# Learned estimates of DFT results for real and hypothetical materials (not calculations)

- intermetallic PdSc$_{3}$ (Fm$\bar{3}$m, no. 225), neutral v$_{Sc}$ center, μ_Sc at the Sc-rich limit: ML-r²SCAN E$_{f}$ 1.05 eV
- Si/GaAs0.125Sb0.875 on AlAs0.375Sb0.625(001): ML-HSE06+SOC (remark: this method failed a lab check) conduction-band offset (GaAs$_{0.125}$Sb$_{0.875}$ minus Si) 0.86 eV
- intermetallic Cr$_{2}$RhPt (Pmm2, no. 25): ML-r²SCAN predicted band gap 0.00 eV
- N$_{3}$SiSr$_{2}$Zn$_{4}$ (R$\bar{3}$, no. 148): ML-r²SCAN E$_{form}$ -0.47 eV atom⁻¹
- Ce$_{2}$H$_{4}$Se (R$\bar{3}$, no. 148): ML-r²SCAN+U (remark: without LO-TO splitting) highest-frequency Γ mode without LO–TO splitting 1203 cm⁻¹
- BN$_{7}$Ti$_{8}$ (Fm$\bar{3}$m, no. 225), neutral v$_{N}$ center, μ_N at the N-rich limit: ML-r²SCAN E$_{f}$ 2.92 eV
- amorphous Ta$_{0.22}$Sb$_{0.35}$S$_{0.43}$: ML-r²SCAN+rVV10 (remark: a learned potential made the glass) ΔE$_{form}$ -0.48 eV atom⁻¹
- lithium zinc titanium fluoride LiZnTiF$_{7}$ (R3, no. 146): ML-r²SCAN modulus of rigidity 21.0 GPa
- phosphorene monolayer/Sn (101): ML-r²SCAN+rVV10 unrelaxed work of adhesion 0.45 J/m2
- ordered Sn$_{0.75}$Ge$_{0.25}$Te (R3m, no. 160), (10$\bar{1}$4) surface: ML-r²SCAN+rVV10 surface energy 0.36 J/m2
- MgBeInAsTe2 (P63mc): ML-r²SCAN+rVV10 bulk modulus B 51.2 GPa
- amorphous Ge$_{0.13}$Sb$_{0.18}$S$_{0.69}$: ML-r²SCAN+rVV10 (remark: a learned potential made the glass) ΔE$_{form}$ -0.18 eV atom⁻¹
- cubic NaCl (100) on a cubic Cu$_{3}$VSe$_{4}$ (110) substrate: ML-r²SCAN+rVV10 with HSE06 band edges valence-band offset (NaCl minus Cu$_{3}$VSe$_{4}$) -3.36 eV
- amorphous Ga$_{0.16}$As$_{0.41}$Te$_{0.28}$S$_{0.15}$: ML-r²SCAN+D3 (remark: a learned potential made the glass) energy of formation per atom -0.11 eV atom⁻¹
- Li2HfMnGa2Pd2 (I4/mmm): ML-r²SCAN, from the Fermi surface average plasma frequency 3.67 eV
- amorphous Zr$_{0.42}$La$_{0.42}$Ge$_{0.16}$O$_{1.79}$: ML-r²SCAN+rVV10 (remark: a learned potential made the glass) mass density ρ$_{m}$ 5.67 g cm⁻³
- BiYO$_{3}$/YLu$_{0.5}$Sc$_{0.5}$O$_{3}$ heterojunction grown on BaSnO$_{3}$(001): an ML model of a dielectric-dependent hybrid+SOC (remark: this method failed a lab check) conduction-band offset (YSc$_{0.5}$Lu$_{0.5}$O$_{3}$ minus BiYO$_{3}$) 2.06 eV
- B$_{2}$BaSe$_{6}$ (Cmce, no. 64), (001) surface, from the bulk band edges: ML-HSE ionization potential (IP) 5.89 eV
- bilayer Mn5Se2I6: ML-r²SCAN+rVV10 (remark: this method failed a lab check) work of adhesion 0.240 J/m2
- amorphous B75Cu14Zn11 oxide: ML-r²SCAN+rVV10 (remark: a learned potential made the glass) ΔE$_{form}$ -2.30 eV atom⁻¹
- RuAl(110) on TaSi2(11−21) (C40 structure): ML-r²SCAN+rVV10 (remark: this method failed a lab check) interfacial work of separation 4.20 J/m2
- cesium rubidium gold antimonide CsRbAuSb (P2$_{1}$/m, no. 11): ML-r²SCAN+rVV10 effective mass of holes 1.91 mₑ
- intermetallic V$_{2}$Ga$_{3}$Cu$_{4}$ (C2/m, no. 12): ML-r²SCAN modulus of rigidity 65 GPa
- Pnnm FeSe2(010) on P-4m2 InGaP2(100) [zincblende (110)]: ML-r²SCAN+rVV10 with HSE06 band edges valence-band offset (FeSe$_{2}$ minus InGaP$_{2}$) 0.21 eV